ML-r2SCAN gives ErCo11BPb (P3m1, trigonal) (remark: 4f moments left out) a maximum atomic magnetic moment μ_max of 2.0 Bohr magnetons.
ML-r2SCAN predicts that YAuAg (Imm2) has a ρλ along the worst axis of 19 ×10⁻¹⁶ Ω m².
ML-r2SCAN predicts that Li4PaP4 (P3m1, trigonal) has an optical absorption per unit volume of a small spherical particle in water between 700 and 1350 nm of 5.6 μm²/μm³.
ML-r²SCAN with HSE06 band edges predicts that CdS(0001) contacted by Ti2Ga3 (remark: this method failed a lab check) has a Schottky barrier to the valence band of 2.4 eV.
ML-r2SCAN gives Cs3NaCa3H10 (Cc, monoclinic) an electron polaron coupling constant α of 2.7.
ML-r2SCAN predicts that Be3Fe5Pt12 (P2_1/m, monoclinic) has a ρλ of 19 ×10⁻¹⁶ Ω m².
ML-r2SCAN gives K2AgPaSe4 (P2/m, monoclinic) a spacing of the two lowest CBs of 0.1 eV.
ML-r2SCAN predicts that Ag4(SO4)W (P2_13, cubic) has an electron polaron coupling constant α of 1.5.
ML-r²SCAN+rVV10 gives C6H8F2N4S2 (P2_1/c, monoclinic) an estimated V(dE_g/dV) of 1.1 eV.
ML-r²SCAN+U gives ScCo15O32 (Amm2, orthorhombic) a total magnetic moment per atom of 0.04 Bohr magnetons per atom.
ML-r2SCAN gives ThZrC2 (R-3m) an interband imaginary permittivity ε″ at 0.75 eV of 24.
ML-r2SCAN gives Fe5MoP6 (C2) a cohesive energy of 4.5 eV per atom.
ML-r2SCAN gives ordered Ca3Al1.5Ga1.5CuGe2 (P-31m, trigonal) a second-order elastic constant C12 of 37 GPa.
ML-r2SCAN predicts that Mn2VCo2Si (P4mm, tetragonal) has a tensile modulus of 236 GPa.
ML-r2SCAN gives Ba2CuSi2O7 (P-42_1m, tetragonal) (at 300 K) a lattice part of the thermal conductivity along c of 1.7 W/(m K).
ML-r2SCAN gives HfMn2Al5 (I4/mmm, tetragonal) a DOS at the Fermi level of 0.31 per eV per atom.
ML-r²SCAN+U+rVV10 predicts that BeAl2V2Cl14 (R-3m, rhombohedral) (at 300 K) has a lattice part of the thermal conductivity along c of 1.0 W/(m K).
ML-r2SCAN predicts that Ti8Sn6Si5 (P-3m1) has a DOS at the Fermi level of 0.52 per eV per atom.
ML-r²SCAN+U gives Mn2HfSiO6 (I-4, tetragonal) a Weiss constant θ of -60 K.
ML-r²SCAN+U and HSE06 gives NiHfTaO6 (P42nm) a strongest infrared line wavenumber of 426 1/cm.
ML-r2SCAN predicts that ordered Cd0.5Mg0.5Te (Cm, monoclinic) has a spacing of the two lowest CBs of 0.9 eV.
ML-r²SCAN+rVV10 shifted to the HSE06 gap gives CsPHS3 (Cm, monoclinic) an α at 589 nm (direct transitions only) of 0 per μm.
ML-HSE06 gives Cs3Lu2(NH2)9 (R-3c, rhombohedral) a refractive index of 1.7.
ML-r²SCAN + SOC predicts that Ga3Rh5O12 (C2/c) has a VB spin-splitting coefficient α of 0.000 eV Å.